ML-DFT (r2SCAN) predicts that the a-HfO2–crystalline TaCaN2 interface (remark: a learned potential made the glass; this method failed a lab check) has an effective work function of the metal on the dielectric of 3.39 eV. ML-r2SCAN, quasi-harmonic to first order gives tetragonal H3La3N4 (I4mm) a direction-averaged linear expansion coefficient αL(300 K) computed with the r2SCAN functional of 14.9 ppm/°C. ML-hybrid DFT (HSE06) predicts that interstitial H in C9H14Cl2OTi (P21) (remark: further charges may be stable) has a trap level Et − Ev (+1/0) of 1.99 eV. ML-hybrid DFT (HSE06) gives a (001) slab of tetragonal Cd3MnTe4 (I-42m) (from the bulk band edges) a valence band maximum below the vacuum level of 5.83 eV.